Estimated by a model fitted to DFT

With ML-HSE06, we obtain for Pt on Si's site next to interstitial Cu in 4H-SiC (P63mc) (remark: shallow levels aren't counted) an E$_{c}$ − ε(-1/-2) of 0.34 eV.
With ML-predicted HSE06, we obtain for the manganese–yttrium complex ($\mathrm{Mn_{i}}$–$\mathrm{Y_{Hf}}$) in ferroelectric orthorhombic hafnium(IV) oxide (remark: shallow levels aren't counted) an ε(0/-1) − E$_{v}$ of 3.86 eV.